Machine-learning estimates, not calculations

crystal & symmetry & case & method & remark & result \\
\hline
bixbyite Y2O3 & - & Zn_Y–Ca_Y complex & ML-estimated DFT-HSE06 & shallow levels aren't counted & E(4-/2-) - E_VBM 5.61 eV \\
monoclinic HfO2 & P21/c & As on O's site next to Nb on Hf's site & estimated DFT-HSE06 & - & binding energy Eb (As_O⁷⁺ + Nb_Hf⁺ → (As_O–Nb_Hf)⁸⁺, energy released on pairing) -1.14 eV \\